Machine-learning estimates, not calculations

ZrTe₃(001) (P2₁/m)/ScN(100) (Fm3̄m) stack / ML-r2SCAN+rVV10 (remark: this method failed a lab check: work of separation) / ideal work of separation: 0.6 J/m2
AlN(101̄0) (P6₃mc)/Bi₄Te₃(101̄4) (R3̄m) stack / ML-r2SCAN+rVV10 / ideal work of separation: 1.2 J/m2
C2/m Nb2Se(001) on P21/c HfO2(10-1) / ML-r2SCAN+rVV10 (remark: this method failed a lab check: work of separation) / ideal work of separation: 1.1 J/m2
Pm-3m YbIn(111) on P42/mnm MgF2(101) / ML-r2SCAN+rVV10 (remark: this method failed a lab check: work of separation) / ideal work of separation: 0.8 J/m2
Au(110) (Fm3̄m)/Ag₂F(101̄0) (P3̄m1) stack / ML-r2SCAN+rVV10 / ideal work of separation: 1.7 J/m2
LiPd(0001) (P6̄m2)/V₃Sb(111) (Pm3̄n) stack / ML-r2SCAN+rVV10 / ideal work of separation: 3.5 J/m2
Pm-3m FeRh(111) on P6/mmm ZrB2(0001) / ML-r2SCAN+rVV10 / ideal work of separation: 4.7 J/m2
Cs₂O(0001) (R3̄m)/InP(111)B (F4̄3m) stack / ML-r2SCAN+rVV10 / ideal work of separation: 0.8 J/m2